Surrogate-model predictions

{"formula": "wurtzite GaN", "case": "Ag_Ga substitution paired with phosphorus substituting for nitrogen", "xc": "ML-HSE06", "remark": "shallow levels aren't counted", "transition level above valence band (+2/0) [eV]": 0.61}
{"formula": "wurtzite AlN", "sg": "P63mc", "case": "C_N-P_Al complex", "xc": "surrogate HSE06", "remark": "shallow levels aren't counted", "thermodynamic charge transition level (+2/+1) from the valence band [eV]": 0.11}
{"formula": "4H-SiC", "sg": "P63mc", "case": "complex of fluorine substituting for silicon and silicon in place of one carbon atom", "xc": "ML-predicted HSE06", "remark": "shallow levels aren't counted", "+3/+2 level relative to the VBM [eV]": 0.2}
{"formula": "monoclinic ZrO2", "case": "potassium in place of one zirconium atom paired with a Na_Zr substitution", "xc": "ML-estimated HSE06", "remark": "shallow levels aren't counted", "0/-2 level relative to the VBM [eV]": 1.25}
{"formula": "h-BN", "sg": "P63/mmc", "case": "In_B-Nb_B complex", "xc": "surrogate HSE06", "remark": "shallow levels aren't counted", "thermodynamic +1/0 level above the valence band [eV]": 2.7}
{"formula": "α-Al2O3", "case": "vacancy of Al next to interstitial O", "xc": "surrogate HSE06", "remark": "shallow levels aren't counted", "E(+3/+2) − E_VBM [eV]": 0.22}
{"formula": "SiGe, ordered as zinc blende (the real alloy is random)", "case": "1NN complex of a single Si atom replacing Ge with the Fe_i defect", "xc": "estimated HSE06", "remark": "shallow levels aren't counted", "transition level above valence band (+1/0) [eV]": 0.62}
{"formula": "diamond", "case": "germanium at a carbon site next to a vacancy on the carbon site", "xc": "ML-estimated HSE06", "remark": "shallow levels aren't counted", "thermodynamic 0/-1 level above the valence band [eV]": 1.85}
{"formula": "monoclinic HfO2", "sg": "P21/c", "case": "Be_Hf-Ca_Hf complex", "xc": "ML-estimated HSE06", "remark": "shallow levels aren't counted", "ε(+1/0) − E_V [eV]": 0.6}
{"formula": "silicon", "case": "substitutional chlorine on the silicon sublattice paired with a Ga_Si substitution", "xc": "estimated HSE06", "remark": "shallow levels aren't counted", "thermodynamic +1/0 level above the valence band [eV]": 0.91}
{"formula": "germanium", "case": "Zn at a Ge site beside substitutional Sn on the Ge sublattice", "xc": "estimated HSE06", "remark": "shallow levels aren't counted", "energy of the -1/-2 transition above the valence band top [eV]": 0.18}
{"formula": "zinc-blende GaP", "case": "nearest-neighbor pair of an extra, interstitial carbon atom and chlorine replacing a phosphorus atom", "xc": "ML-HSE06", "remark": "shallow levels aren't counted", "transition level above valence band (0/-1) [eV]": 2.13}